Estimates for ideal, clean interfaces

ML-predicted r2SCAN+rVV10 gives hexagonal Ru2B3(10-11)/orthorhombic PtGeSe(010) (remark: this method failed a lab check: work of separation) an ideal work of separation of 1.9 J/m².

ML-predicted r2SCAN+rVV10 predicts that tetragonal ZnF2(100)/orthorhombic KO(110) has an ideal work of separation of 1.2 J/m².

ML-predicted r2SCAN+rVV10 predicts that orthorhombic RuB2(110)/orthorhombic Bi2S3(100) (remark: this method failed a lab check: work of separation) has an ideal work of separation of 1.1 J/m².

ML-predicted r2SCAN+rVV10 gives Fddd BaAu2P4(001) on F-43m Li2AgSb(110) an ideal work of separation of 1.1 J/m².

ML-predicted r2SCAN+rVV10 predicts that hexagonal ZrNi3(10-10)/tetragonal AgGaSe2(101) (remark: this method failed a lab check: work of separation) has an ideal work of separation of 2.3 J/m².

ML-predicted r2SCAN+rVV10 predicts that CuAu(101) on Al2O3(01−12) (corundum structure) (remark: this method failed a lab check: a work of adhesion's change between two substrates) has an ideal work of separation of 0.9 J/m².

ML-predicted r2SCAN+rVV10 predicts that cubic CdF2(110)/cubic Ca3SnO(110) has an ideal work of separation of 2.4 J/m².

ML-predicted r2SCAN+rVV10 gives Be(0001) bonded to Sc-terminated ScB2(0001) (aluminium diboride type) (remark: this method has passed no lab check, and failed one on pairs that react) an ideal work of separation of 3.2 J/m².

ML-predicted r2SCAN+rVV10 predicts that orthorhombic Ta5B6(010)/rhombohedral AgScO2(01-12) (remark: this method failed a lab check: work of separation) has an ideal work of separation of 2.3 J/m².

ML-predicted r2SCAN+rVV10 predicts that cubic SrPd2(111)/rhombohedral MgPdF6(0001) (remark: this method failed a lab check: work of separation) has an ideal work of separation of 3.6 J/m².

ML-predicted r2SCAN+rVV10 predicts that cubic LaPd3(110)/hexagonal TaS2(0001) has an ideal work of separation of 2 J/m².

ML-predicted r2SCAN+rVV10 predicts that I4/mmm Pa(101) on Pmmn Ag3Sn(021) has an ideal work of separation of 2.7 J/m².

ML-predicted r2SCAN+rVV10 gives cubic Fe4N(110)/cubic TaC(100) an ideal work of separation of 2.9 J/m².

ML-predicted r2SCAN+rVV10 predicts that cubic LaCd(100)/hexagonal NbN(10-10) has an ideal work of separation of 2.9 J/m².

ML-predicted r2SCAN+rVV10 predicts that trigonal HfTe2(0001)/trigonal BaMg2P2(0001) (remark: this method failed a lab check: work of separation) has an ideal work of separation of 0.5 J/m².

ML-predicted r2SCAN+rVV10 predicts that hexagonal BN(0001)/rhombohedral NaLuS2(10-14) has an ideal work of separation of 0.3 J/m².

ML-predicted r2SCAN+rVV10 predicts that tetragonal MoO2(100)/trigonal HfS2(0001) (remark: this method failed a lab check: work of separation) has an ideal work of separation of 0.2 J/m².

ML-predicted r2SCAN+rVV10 predicts that P4/mmm CoPt(101) on P-421m BaTe3(101) (remark: this method failed a lab check: work of separation) has an ideal work of separation of 1.7 J/m².

ML-predicted r2SCAN+rVV10 gives W(110) bonded to PdSi(011) (MnP type) (remark: this method has passed no lab check, and failed one on pairs that react) an ideal work of separation of 3.8 J/m².

ML-predicted r2SCAN+rVV10 predicts that cubic K2PtCl6(110)/cubic Mg2Sn(110) has an ideal work of separation of 0.7 J/m².

ML-predicted r2SCAN+rVV10 predicts that Zn(0001) bonded to BeAl2O4(101) (olivine type) (remark: this method failed a lab check: a work of adhesion's change between two substrates) has an ideal work of separation of 0.7 J/m².

ML-predicted r2SCAN+rVV10 gives I-4 BAsO4(100) on Fm-3m SrSe(100) an ideal work of separation of 0.4 J/m².

ML-predicted r2SCAN+rVV10 gives Au(111) bonded to MgF2(100) (rutile type) (remark: this method failed a lab check: a work of adhesion's change between two substrates) an ideal work of separation of 0.4 J/m².

ML-predicted r2SCAN+rVV10 gives hexagonal NbB2(0001)/Cu3Au-type HfIr3(111) an ideal work of separation of 5.7 J/m².